| Crystal | Method | Remark | Static dielectric constant ε<sub>0</sub> |
|---|---|---|---|
| amorphous Bi46S21Te33 | ML-r2SCAN | a learned potential made the glass | 34 |
| amorphous Al<sub>7</sub>C<sub>44</sub>O<sub>5</sub>H<sub>44</sub> (1.895 g/cm3) | ML-r2SCAN | a learned potential made the glass | 5.4 |
| amorphous 63.9In<sub>2</sub>O<sub>3</sub>·21.3ZnO·14.8BaO | ML-r2SCAN | a learned potential made the glass | 15 |
| amorphous 58.2GeO<sub>2</sub>·20.6Al<sub>2</sub>O<sub>3</sub>·13.5Y<sub>2</sub>O<sub>3</sub>·7.8Ta<sub>2</sub>O<sub>5</sub> | ML-r2SCAN | a learned potential made the glass | 11 |
| amorphous N66Y34 oxide | ML-r2SCAN | a learned potential made the glass | 10 |
| amorphous Ge<sub>39</sub>Si<sub>12</sub>S<sub>49</sub> | ML-r2SCAN | a learned potential made the glass | 14 |
| amorphous Ag<sub>49</sub>S<sub>51</sub> | ML-r2SCAN | a learned potential made the glass | 18 |
| amorphous Sn53Sb24Bi23 oxide | ML-r2SCAN | a learned potential made the glass | 17 |
| amorphous B<sub>0.56</sub>Si<sub>0.44</sub>O<sub>0.529</sub>N<sub>0.794</sub> | ML-r2SCAN | a learned potential made the glass | 5.4 |
| amorphous Si95W5 oxide | ML-r2SCAN | a learned potential made the glass | 3.9 |
| amorphous Nb80Si13Ni7 oxide | ML-r2SCAN | a learned potential made the glass | 19 |
| amorphous Si<sub>23</sub>Sb<sub>14</sub>P<sub>9</sub>Se<sub>54</sub> | ML-r2SCAN | a learned potential made the glass | 10 |
| amorphous Ge77Ga18La5 oxide | ML-r2SCAN | a learned potential made the glass | 8 |
| amorphous Si<sub>0.83</sub>Al<sub>0.12</sub>Zr<sub>0.05</sub>O<sub>1.363</sub>N<sub>0.385</sub> | ML-r2SCAN | a learned potential made the glass | 5.6 |
| amorphous 78SiO<sub>2</sub>·22BaO | ML-r2SCAN | a learned potential made the glass | 6.6 |
| amorphous 81.7TiO<sub>2</sub>·18.3La<sub>2</sub>O<sub>3</sub> | ML-r2SCAN | a learned potential made the glass | 28 |